| formula | space group | method | hole density of states mass [m_e] |
|---|---|---|---|
| C8H3F3Br2O2 | P-1 | ML-r²SCAN+rVV10 | 7 |
| Na2NiTiO4 | Pc | ML-DFT-r2SCAN | 12 |
| YSbS3 | R-3 | ML-r²SCAN+rVV10 | 1.5 |
| NiGeS3 | C2/m | ML-r²SCAN+rVV10 | 3.2 |
| KNaS2O7 | Pnma | ML-DFT-r2SCAN | 13 |
| Sr4InNbO8 | Cmmm | ML-DFT-r2SCAN | 4 |
| Rb4AgAuBr2 | P1 | ML-r²SCAN+rVV10 | 3.2 |
| Na2TcI2Cl4 | I4/mmm | ML-r²SCAN+rVV10 | 3.3 |
| Na6IrO6 | R-3 | ML-DFT-r2SCAN | 14 |
| Ac4AlSb2H9 | P21 | ML-DFT-r2SCAN | 1.6 |
| Rb9Al3ReAs7 | Cm | ML-r²SCAN+rVV10 | 5 |
| Cs2CeYS4 | P2/m | ML-r²SCAN+rVV10 | 15 |
| InRuCl6 | C2/c | ML-r²SCAN+rVV10 | 9 |
| Zn6CoH14Pb6N2O7 | I-4m2 | ML-r²SCAN+rVV10 | 4 |
| Ba7OTe6 | R-3 | ML-r²SCAN+rVV10 | 2.2 |
| Cs2CaZnF6 | Fm-3m | ML-DFT-r2SCAN | 18 |